formula, space group, theory, reflectance at 450 nm [%]
La2ScCo5B5, Fmmm, ML-r2SCAN meta-GGA, 45.1
Pt8AuB5, C2/m, ML-r2SCAN meta-GGA, 47.8
NaPb3O6, R3, ML-r2SCAN meta-GGA, 19.8
Y2RuCu4Ge2, I4/mmm, ML-r2SCAN meta-GGA, 46.7
Zr3Co4Zn, P4/mmm, ML-r2SCAN meta-GGA, 52.5
Ta2BiP, P4/mmm, ML-r2SCAN meta-GGA, 51.5
Au2Ir3CuSn4, P-4m2, ML-r2SCAN meta-GGA, 45.4
Ca4Mn4SiAs, P-6m2, ML-r2SCAN meta-GGA, 41.7
CaYAg, P-62m, ML-r2SCAN meta-GGA, 51.6
Sr2Ir4V3Ge, P-4m2, ML-r2SCAN meta-GGA, 49.9
La2AuSb, P4/mmm, ML-r2SCAN+rVV10, 43.2
Ti4Mo3Cu, Pmmm, ML-r2SCAN meta-GGA, 54.1
SrPdCuAs2, P4/nmm, ML-r2SCAN meta-GGA, 27.0
La4NiSn3, P4/mmm, ML-r2SCAN meta-GGA, 49.0
ZrTa6Mn2, C2/m, ML-r2SCAN meta-GGA, 55.6
LiMnPt2, P4/mmm, ML-r2SCAN meta-GGA, 58.0
LaMg6Zn3InRh2, P2_1/m, ML-r2SCAN meta-GGA, 59.9
MgRhAs, P4/nmm, ML-r2SCAN meta-GGA, 37.2
Mg7Ag5In, Imm2, ML-r2SCAN meta-GGA, 81.1
CaLaPd6B, F-43m, ML-r2SCAN meta-GGA, 49.9
ordered Mg1.5Zn0.5Cu, P4/mmm, ML-r2SCAN meta-GGA, 84.9
Zn2Ag2Bi, P4/mbm, ML-r2SCAN meta-GGA, 74.4
VNiBC, P4/nmm, ML-r2SCAN meta-GGA, 51.4
CoRhCuGe, F-43m, ML-r2SCAN meta-GGA, 47.7